Estimates for ideal, clean interfaces

Q: What does surrogate r2SCAN+rVV10 give for a film of cubic ScPdSb (100) on cubic cadmium telluride (110)?
A: The work of separation is 0.9 J/m².

Q: What does surrogate r2SCAN+rVV10 give for I4/mmm In(101) on P63/mmc Zn(0001)?
A: The work of separation is 1 J/m².

Task: estimate the surrogate r2SCAN+rVV10 result for a film of hexagonal nickel arsenide (10-10) on hexagonal vanadium diboride (10-12).
Answer: work of separation 2.8 J/m²

Task: estimate the surrogate r2SCAN+rVV10 result for Pnma Sr3GeO(010) on I4/mmm Ba2HfS4(001).
Answer: work of separation 1 J/m²

Q: What does surrogate r2SCAN+rVV10 give for a film of orthorhombic BiTi8O7 (010) on tetragonal lanthanum copper oxysulfide (101) (remark: this method failed a lab check: work of separation)?
A: The work of separation is 1.4 J/m².

Task: estimate the surrogate r2SCAN+rVV10 result for a film of orthorhombic AuSn4 (001) on hexagonal molybdenum diselenide (0001) (remark: this method failed a lab check: work of separation).
Answer: work of separation 0.4 J/m²

Q: What does surrogate r2SCAN+rVV10 give for a film of cubic magnesium ditelluride (100) on tetragonal Sr4P2O (001)?
A: The work of separation is 1.5 J/m².

Q: What does surrogate r2SCAN+rVV10 give for a film of hexagonal magnesium (0001) on silicon carbide (111)A [F-43m] (remark: this method failed a lab check: work of separation)?
A: The work of separation is 2.8 J/m².

Q: What does surrogate r2SCAN+rVV10 give for a film of cubic scandium dodecaboride (100) on rhombohedral Ti5Al2C3 (0001)?
A: The work of separation is 5 J/m².

Task: estimate the surrogate r2SCAN+rVV10 result for a film of tetragonal tantalum phosphide (103) on cubic Mo3Ga (100).
Answer: work of separation 3.2 J/m²

Task: estimate the surrogate r2SCAN+rVV10 result for tantalum (110) bonded to Al-terminated vanadium aluminum carbide (0001) (remark: this method has passed no lab check, and failed one on pairs that react).
Answer: work of separation 4 J/m²

Q: What does surrogate r2SCAN+rVV10 give for a film of hexagonal copper(II) sulfide (0001) on monoclinic PbTi3O7 (001) (remark: this method failed a lab check: work of separation)?
A: The work of separation is 0.9 J/m².

Q: What does surrogate r2SCAN+rVV10 give for lanthanum (111) bonded to B-terminated ditungsten boride (001) (remark: this method has passed no lab check, and failed one on pairs that react)?
A: The work of separation is 3.1 J/m².

Task: estimate the surrogate r2SCAN+rVV10 result for a film of tetragonal dicobalt boride (101) on C11b TaNi2 (001).
Answer: work of separation 5 J/m²

Q: What does surrogate r2SCAN+rVV10 give for a film of cubic titanium carbide (100) on tetragonal Nb4N5 (001)?
A: The work of separation is 4.2 J/m².

Task: estimate the surrogate r2SCAN+rVV10 result for P63/mmc TaS2(0001) on P63/m Nb3S4(11-20).
Answer: work of separation 0.5 J/m²

Q: What does surrogate r2SCAN+rVV10 give for a film of orthorhombic Ag5SbS4 (010) on rhombohedral RbTmS2 (10-14)?
A: The work of separation is 0.6 J/m².

Task: estimate the surrogate r2SCAN+rVV10 result for a film of trigonal V6C5 (0001) on cubic zinc telluride (100) (remark: this method failed a lab check: work of separation).
Answer: work of separation 1.2 J/m²

Task: estimate the surrogate r2SCAN+rVV10 result for a film of cubic LaCd (110) on monoclinic tantalum pentoxide (100) (remark: this method failed a lab check: work of separation).
Answer: work of separation 1.4 J/m²

Task: estimate the surrogate r2SCAN+rVV10 result for osmium (0001) bonded to molybdenum dioxide (100) (remark: this method has passed no lab check, and failed one on pairs that react).
Answer: work of separation 2.1 J/m²

Q: What does surrogate r2SCAN+rVV10 give for a film of tetragonal TiGa3 (112) on orthorhombic nickel germanide (001)?
A: The work of separation is 2.4 J/m².

Q: What does surrogate r2SCAN+rVV10 give for a film of hexagonal zirconium diboride (10-11) on cubic cadmium telluride (111)B (remark: this method failed a lab check: work of separation)?
A: The work of separation is 1.5 J/m².

Q: What does surrogate r2SCAN+rVV10 give for a film of tetragonal neodymium oxybromide (001) on cubic zinc aluminate (100)?
A: The work of separation is 1.1 J/m².

Q: What does surrogate r2SCAN+rVV10 give for a film of orthorhombic Y3Ge5 (010) on rhombohedral Bi4Se3 (0001)?
A: The work of separation is 0.7 J/m².

Q: What does surrogate r2SCAN+rVV10 give for P41212 Ti5Si4(001) on Fd-3m Pd13Te3(100)?
A: The work of separation is 4.4 J/m².

Task: estimate the surrogate r2SCAN+rVV10 result for a film of cubic Ni3Ge (111) on rhombohedral trinickel diselenide (01-12).
Answer: work of separation 1.6 J/m²

Task: estimate the surrogate r2SCAN+rVV10 result for a film of hexagonal tungsten diboride (0001) on hexagonal magnesium (0001).
Answer: work of separation 3.4 J/m²

Q: What does surrogate r2SCAN+rVV10 give for P63/mmc Ti2GaN(0001) on Fd-3m Mg2GeO4(111) (remark: this method failed a lab check: work of separation)?
A: The work of separation is 4.7 J/m².

Q: What does surrogate r2SCAN+rVV10 give for Fd-3m LuRh2(111) on Fm-3m Ac(111)?
A: The work of separation is 3.5 J/m².

Task: estimate the surrogate r2SCAN+rVV10 result for titanium aluminide (101) bonded to barium tungstate (101) (remark: this method failed a lab check: a work of adhesion's change between two substrates).
Answer: work of separation 0.7 J/m²

Task: estimate the surrogate r2SCAN+rVV10 result for a film of L12 ScRh3 (100) on cubic cesium tellurium bromide (100) (remark: this method failed a lab check: work of separation).
Answer: work of separation 0.5 J/m²

Q: What does surrogate r2SCAN+rVV10 give for cobalt aluminide (110) bonded to quartz-type silica (0001) (remark: this method failed a lab check: a work of adhesion's change between two substrates)?
A: The work of separation is 0.2 J/m².